Machine-learning estimates, not calculations

With surrogate HSE06, we obtain for Be on Hf's site next to a vacancy of Hf in monoclinic HfO2 (P21/c) (remark: shallow levels aren't counted) a (-5/-6) defect level above the top of the valence band of 2.85 eV. With surrogate HSE06, we obtain for Nb substituting for Be neighboring F in an interstitial position (Nb$_{Be}$–F$_{i}$) in alpha-beryllium monoxide (remark: shallow levels aren't counted) a (-2/-4) defect level above the top of the valence band of 9.26 eV. With ML-HSE06, we obtain for Cl substituting for O neighboring Mn in an interstitial position (Cl$_{O}$–Mn$_{i}$) in beta-gallium sesquioxide (remark: shallow levels aren't counted) a (+4/+3) defect level above the top of the valence band of 1.07 eV. With surrogate HSE06, we obtain for Se substituting for O neighboring Y substituting for Ti (Se$_{O}$–Y$_{Ti}$) in rutile titanium(IV) oxide (No. 136) (remark: shallow levels aren't counted) a (+3/+1) defect level above the top of the valence band of 0.89 eV. With ML-estimated HSE06, we obtain for Ni on W's site next to Ta on W's site in 2H-WSe2 (P63/mmc) (remark: shallow levels aren't counted) a (0/-1) defect level above the top of the valence band of 0.14 eV. Calculations on C substituting for N neighboring Zr substituting for Si (C$_{N}$–Zr$_{Si}$) in beta-trisilicon tetranitride with estimated HSE06 (remark: shallow levels aren't counted) yield a (+1/0) defect level above the top of the valence band of 1.27 eV. With ML-HSE06, we obtain for C substituting for As neighboring N in an interstitial position (C$_{As}$–N$_{i}$) in gallium monoarsenide (remark: shallow levels aren't counted) a (-1/-2) defect level above the top of the valence band of 1.18 eV. Calculations on Mg on W's site next to Y on W's site in 2H-WS2 (P63/mmc) with surrogate HSE06 (remark: shallow levels aren't counted) yield a (-2/-3) defect level above the top of the valence band of 1.47 eV. With estimated HSE06, we obtain for Ca substituting for Mg neighboring N in an interstitial position (Ca$_{Mg}$–N$_{i}$) in magnesium monoxide (remark: shallow levels aren't counted) a (+1/0) defect level above the top of the valence band of 2.28 eV. With estimated HSE06, we obtain for Se substituting for O neighboring a vacant La site (Se$_{O}$–Va$_{La}$) in hexagonal lanthanum sesquioxide (No. 164) (remark: shallow levels aren't counted) a (-1/-3) defect level above the top of the valence band of 2.54 eV. With ML-predicted HSE06, we obtain for Na on Ca's site next to interstitial N in CaF2 (Fm-3m) (remark: shallow levels aren't counted) a (+2/+1) defect level above the top of the valence band of 1.32 eV. Calculations on As on C's site next to Mg on Si's site in 4H-SiC (P63mc) with ML-estimated HSE06 (remark: shallow levels aren't counted) yield a (0/-1) defect level above the top of the valence band of 0.88 eV. With surrogate HSE06, we obtain for Sn substituting for Si neighboring a vacant Si site (Sn$_{Si}$–Va$_{Si}$) in low quartz (silicon(IV) oxide) (remark: shallow levels aren't counted) a (-2/-4) defect level above the top of the valence band of 5.72 eV. With surrogate HSE06, we obtain for H in an interstitial position neighboring Ni in an interstitial position (H$_{i}$–Ni$_{i}$) in cubic diamond (carbon) (remark: shallow levels aren't counted) a (+1/0) defect level above the top of the valence band of 2.03 eV. With ML-predicted HSE06, we obtain for K in an interstitial position neighboring Na in an interstitial position (K$_{i}$–Na$_{i}$) in α-aluminum(III) oxide (remark: shallow levels aren't counted) a (+2/0) defect level above the top of the valence band of 6.9 eV. Calculations on As substituting for N neighboring Zn substituting for Al (As$_{N}$–Zn$_{Al}$) in aluminium nitride with surrogate HSE06 (remark: shallow levels aren't counted) yield a (+1/0) defect level above the top of the valence band of 1.41 eV.